Neural-network predictions (not calculations)

When monoclinic AgSi2 [C2/c, No. 15] is calculated with ML-r²SCAN, the heat of formation is 0.16 eV per atom.
When Sb/Cr site exchange in orthorhombic chromium diantimonide (CrSb2) [Cmc21, No. 36] (charge: 0) is calculated with ML-r²SCAN, the E_f (close antisite pair) is 2.49 eV.
We ran ML-r2SCAN+rVV10 on monoclinic La6AsTe5 [C2/m, No. 12] and found that its heat of formation is -1.87 eV per atom.
When the (01-1) facet of triclinic Sr2Cd2As2S [P-1, No. 2] is calculated with ML-r²SCAN, the valence band maximum below the vacuum level is 3.96 eV.
When CuZn(110) in contact with CaO(001) is calculated with ML-r2SCAN+rVV10 (remark: this method failed a lab check), the work of separation is 0.78 J m⁻².
When BaZr0.75Sn0.25O3/La0.5Y0.5ScO3 on SrSnO3(001) is calculated with an ML model of a dielectric-dependent hybrid + spin-orbit coupling (remark: this method failed a lab check), the conduction-band edge of the second layer above that of the first layer is 0.98 eV.
When amorphous B0.7Al0.3O1.5 on monolayer MoSe2 is calculated with ML-r2SCAN with hybrid band edges (remark: a learned potential made the glass; this method failed a lab check), the conduction-band offset ΔE_c (barrier for electrons) is 2.68 eV.
We ran an ML model of the study of a defect (r2SCAN, against HSE06's band edges) on the H interstitial (H_i) in stannite Ag2CdSnS4 (remark: further charges may be stable) and found that its defect formation energy (DFE) with E_F at the center of the band gap, under defect-favoring growth conditions is 1.00 eV.
When a neutral vacancy on the Pd sublattice (VPd) in cubic Mg4Pd7Sb4 [P-43m, No. 215] (at the Pd-rich extreme) is calculated with ML-r²SCAN, the defect formation enthalpy ΔH_f is 0.44 eV.
We ran ML-r²SCAN on the (001) facet of monoclinic pentasodium aluminate (Na5AlO4) [P21/m, No. 11] and found that its valence band maximum below the vacuum level is 3.27 eV.
We ran ML-r2SCAN+rVV10 on a-Si22As10S68 (remark: a learned potential made the glass) and found that its mass density is 2.18 g/cm³.
We ran ML-r2SCAN+rVV10 on α-GaGeTe(0001) covered by orthorhombic SrRuO3(010), fit 2 (remark: this method failed a lab check) and found that its work of separation is 0.64 J m⁻².